These calculated values have been blurred a little, so none is exact

4H-CSi, Si-site vanadium complexed with a C antisite on the Si site / approximate HSE06 / transition level above valence band (+1/0): 1.26 eV
zircon-type HfO4Si, Si-site P complexed with Si-site B (P_{Si}–B_{Si}) / approximate HSE06 / transition level above valence band (0/-2): 5.96 eV
θ-Al2O3 (C2/m), Mg on Al's site next to interstitial H / approximate HSE06 / transition level above valence band (+1/0): 0.35 eV
monoclinic HfO2 (P21/c), O vacancy defect complexed with O-site C (Vac_{O}–C_{O}) / approximate HSE06 (remark: C_O–v_O(+6) may not be converged) / transition level above valence band (+6/+4): 1.91 eV
wurtzite GaN (P63mc), Ga-site In complexed with N-site As (In_{Ga}–As_{N}) / approximate HSE06 / transition level above valence band (+1/0): 0.46 eV